triclinic AlNi₁₁O₁₆ [No. 2] by ML-r2SCAN+U => DOS effective mass md* of the conduction band 2.58 m0